# Predictions of a model fitted to DFT for materials that may not exist (not simulated directly)

Calculations on orthorhombic Ag1 I7 Y2 (space group Cmm2) with ML-r²SCAN yield an electron effective mass m* of 1.16 m_0.

Calculations on tetragonal Br1 H1 Mn2 Te1 (space group I4mm) with ML-r²SCAN+rVV10 yield an electron effective mass m* of 1.88 m_0.

With ML-r²SCAN+rVV10, we obtain for triclinic C22H22Cl2S2 (space group P-1) an electron effective mass m* of 4.6 m_0.

Calculations on Cu11Mg4O15 (space group Pm) with ML-r²SCAN yield an electron effective mass m* of 4.0 m_0.

With ML-r²SCAN, we obtain for rhombohedral Zn(OH)2·H2O (space group R3) an electron effective mass m* of 0.49 m_0.

Calculations on KSr2BiF8 (space group I4/mmm) with ML-r²SCAN yield an electron effective mass m* of 1.85 m_0.

With ML-r²SCAN, we obtain for triclinic Cd1 Mg4 Ni1 O8 Zn2 (space group P-1) an electron effective mass m* of 0.34 m_0.

With ML-r²SCAN+rVV10, we obtain for rhombohedral K3 La3 Pa1 Se8 (space group R3c) an electron effective mass m* of 3.3 m_0.

Calculations on triclinic Ac2 S7 Si2 (space group P-1) with ML-r²SCAN yield an electron effective mass m* of 1.89 m_0.

With ML-r²SCAN+U, we obtain for triclinic Cr1 F1 O4 S1 (space group P-1) an electron effective mass m* of 2.9 m_0.

Calculations on rhombohedral Bi5 F6 Ga1 (space group R32) with ML-r²SCAN yield an electron effective mass m* of 0.46 m_0.

Calculations on Tl2UI2Br4 (space group P1) with ML-r²SCAN+U+rVV10 yield an electron effective mass m* of 15.9 m_0.

With ML-r²SCAN+rVV10, we obtain for triclinic Cs1 K5 Na2 Sb4 Sn2 (space group P-1) an electron effective mass m* of 0.71 m_0.

With ML-r²SCAN, we obtain for Sr2AgF8 (space group Imm2) an electron effective mass m* of 6.2 m_0.

Calculations on Ca4Mg6Bi5H15O30 (space group P21/c) with ML-r²SCAN+rVV10 yield an electron effective mass m* of 1.06 m_0.

With ML-r²SCAN+U+rVV10, we obtain for monoclinic Ce1 Cl6 Cr1 In1 (space group C2) an electron effective mass m* of 16.0 m_0.